{"formula": "Al2Cu2O5(010) slab", "sg": "Pnma, no. 62", "case": "from the bulk band edges", "xc": "ML-r2SCAN", "ionization potential [eV]": 6.00}
{"formula": "PbPt35S36", "sg": "Pmm2", "case": "neutral S vacancy, S-rich", "xc": "ML-r2SCAN", "E_f [eV]": 2.72}
{"formula": "Fe2Ru2SO10", "sg": "P6_3, no. 173", "xc": "ML-HSE06", "predicted electronic band gap [eV]": 1.75}
{"formula": "U2Ni2Sn", "sg": "P4/mbm", "xc": "ML-r2SCAN", "predicted electronic band gap [eV]": 0.00}
{"formula": "Hf3Ni4Be7Si(331) slab", "sg": "Fm-3m, no. 225", "xc": "ML-r2SCAN", "surface energy [J/m²]": 2.45}
{"formula": "MgCd2ZnGe4O8", "sg": "P1, no. 1", "xc": "ML-HSE06+D3", "heat of formation [eV per atom]": -1.44}
{"formula": "melt-quenched amorphous In21Ge21Te15Se43 (at.%)", "xc": "ML-r2SCAN+rVV10", "remark": "a learned potential made the glass", "per-atom formation energy [eV per atom]": -0.30}
{"formula": "La2Y2ScMnZnIn", "sg": "C2/m, no. 12", "xc": "ML-r2SCAN", "ħω_p [eV]": 1.90}
{"formula": "In0.125Ga0.875N/In0.125Al0.875N on ZnO(10−10)", "xc": "ML-HSE06 + spin-orbit coupling", "remark": "this method failed a lab check", "Ec(In0.125Al0.875N) - Ec(In0.125Ga0.875N) [eV]": 0.84}
{"formula": "Ti2Ge3Si", "sg": "C222_1, no. 20", "case": "neutral Ti vacancy, Ti-rich conditions", "xc": "ML-r2SCAN", "E_f [eV]": 3.42}
{"formula": "a-SiO2/a-HfO2 interface with Mg–B oxide interlayer (cation ratio 75:25)", "xc": "ML-r2SCAN", "remark": "a learned potential made the glass; this method failed a lab check; the HfO2 is largely crystalline", "threshold-voltage change (ΔVTH) [V]": -0.288}
{"formula": "Y(SH)S", "sg": "Pmn21", "xc": "ML-r2SCAN+rVV10", "valence-band hole effective mass [m_0]": 0.90}